Approximate values from a learned model (not calculations)

ZnCs2H4 (Pnma); ML-r2SCAN; Fröhlich coupling constant α for holes 5.6
Hf2SiO7Ge (P-1); ML-r2SCAN; Fröhlich coupling constant α for holes 5.1
Mg2Al2Se3S (C2); ML-r2SCAN+rVV10 and r2SCAN; Fröhlich coupling constant α for holes 1.49
Zr7Mg2O16 (R-3); ML-r2SCAN; Fröhlich coupling constant α for holes 4.7